Estimates, from a fitted model

For each compound: ML-estimated thermal conductivity [W/(m K)]; ML-estimated volume per atom [Å³/atom]; ML-estimated melting point [K]; ML-estimated formation enthalpy [eV/atom]
LiY0.12Lu0.88F4: 3.98 11.64 1133 -4.03
Mn0.493Ga0.08Fe2.393O4: 6.9 10.59 1696 -1.78
GaNaI4O12: 1.09 14.88 741 -0.74
Si2Bi2O7: 2.25 13.88 1301 -2.27
Al0.5In0.5As: 8.0 25.0 1367 -0.44
Ag3TaS1.8Se2.2: 0.70 26.7 1060 -0.50
Li3Nd2B3O8.02S0.98: 1.99 11.79 1359 -2.87
PNaS: 1.91 22.5 823 -0.80
CsAlSe2: 1.04 33.7 1139 -1.40
SrH4CrO6 (C2/c): 1.76 11.07 761 -1.68
YBr2.97I0.03: 1.20 35.0 1105 -2.18
O0.15Sn0.85B2: 18.9 12.22 1508 -0.07
FeSe0.96S0.04: 4.01 19.10 1229 -0.36
Na2AgBiS2O5: 0.86 15.49 911 -1.35
CaZn2As0.15Sb1.85: 2.15 25.2 1209 -0.54
Sr4ErAl3O10: 1.57 14.33 2014 -3.43
Co2CuSi2O7F2: 3.24 11.20 1332 -2.22
Na2HoLuF8 (I41/a): 3.31 12.77 1171 -3.98
LaTbO3: 2.17 15.37 2519 -3.81
Ba0.84Mn0.16Te (F-43m): 1.23 39.2 1589 -1.77
Ca3In2As4: 1.85 25.7 1490 -0.92
Al1.5Sc0.5O3 (C2/m): 8.5 10.05 2210 -3.57
Cs2Sn0.28Si0.72S3: 0.55 33.4 997 -1.32
Ni2Pb3Sn4Zr5: 9.8 21.1 1517 -0.55
Cs4KRb2In3Br16: 0.391 37.7 802 -1.62
NdFe3.95Ru0.05P12: 7.8 13.96 1587 -0.58
CeC: 10.6 18.91 2133 -0.47
TlSbS3: 0.77 25.7 749 -0.27
Zn3SnO (Pm-3m): 19.4 16.15 677 -0.43
Y0.1Al0.9N: 6.5 11.05 2292 -1.63
LaYTe2O: 1.56 26.4 1776 -2.48
Sc3BN4: 8.8 10.70 2307 -1.73